Estimates only: a machine-learned model predicted what each named method would give, and no value below is a calculation or measurement. Some random noise has been added.

For the 1NN complex of substitutional H on the O site with an interstitial Na atom in In2O3 (Ia-3), the neutral-state binding energy expected from ML-HSE06 is 0.5 eV.
This section concerns a single Zn atom replacing Be in the first coordination shell of Si at a site normally held by O in wurtzite BeO, whose complex binding energy (sum of the two neutral formation energies minus that of the neutral pair) in ML-HSE06 is 0.37 eV.
Evaluating the best-site segregation energy (interface minus semiconductor interior) for the P_Si substitutional defect at the boundary between Si(110) and a film of ScGa3 (remark: an idealized interface) with ML-r2SCAN gives about -0.47 eV.
If you need the dopant segregation energy (positive if the dopant prefers the semiconductor interior to every interface site) for substitutional Sb on the Si site located at the SiGe(001)/Hf5Sn3 boundary (remark: an idealized interface), ML-r2SCAN gives -1.3 eV.
If you need the relaxed work of separation (impurity left on the energetically preferred surface) for the Ti(0001)/β-YF3-type YF3(001) boundary decorated with 8.0 atoms/nm² of O (remark: this method failed a lab check: a work of adhesion's change between two substrates), ML-r2SCAN+rVV10 gives about 1.29 J/m2.
System: the vanadium interstitial placed at the amorphous Ho0.7Si0.3O1.41N0.16-on-Ge(001) interface (remark: an idealized interface; a learned potential made the glass); functional: ML-r2SCAN; solute segregation energy (energy with the dopant at its preferred interface site less that with it in the semiconductor): -7.24 eV.
Evaluating the segregation energy per dopant atom for the NiGe/SiGe(001) heterointerface hosting the As_Si substitutional defect (remark: an idealized interface) with ML-r2SCAN gives -0.6 eV.
If ML-HSE06 is used for the nearest-neighbour configuration of the Nb interstitial and substitutional Al on the In site in InGaZnO4 (P2/m) (remark: all defects neutral), the resulting binding energy is about 1.4 eV.
Applied to the Cu interstitial sitting between the AuSn film and the Si(001) surface (remark: an idealized interface), ML-r2SCAN gives the interfacial segregation energy (energy at the preferred interface site, taking the semiconductor interior as zero) as about -1.04 eV.
